Estimates for ideal, clean interfaces

[ML-r2SCAN+rVV10] Ta(100) [Im-3m]/KO(110) [Cmce] interface (remark: this method failed a lab check: work of separation): work of separation = 2.02 J/m²
[ML-r2SCAN+rVV10] TeO3(01-12) [R-3c]/BN(100) [F-43m] interface: work of separation = 4.47 J/m²
[ML-r2SCAN+rVV10] PbBi2S4(001) [Pnma]/Al2O3(0001) [R-3c] interface: work of separation = 0.86 J/m²
[ML-r2SCAN+rVV10] LiPd(0001) [P-6m2]/Pd2Si(11-21) [P-62m] interface: work of separation = 2.88 J/m²
[ML-r2SCAN+rVV10] Ti3Ge(110) [I-4]/MgTe2(110) [Pa-3] interface (remark: this method failed a lab check: work of separation): work of separation = 2.11 J/m²
[ML-r2SCAN+rVV10] Pm-3m MgAg(100) on I-42d CuInTe2(001) (remark: this method failed a lab check: work of separation): work of separation = 1.36 J/m²
[ML-r2SCAN+rVV10] Ba2ZnSb2(110) [Ibam]/YTaO4(010) [P2/c] interface: work of separation = 0.45 J/m²
[ML-r2SCAN+rVV10] ZrW2(110) [Fd-3m]/Lu(0001) [P6_3/mmc] interface: work of separation = 3.77 J/m²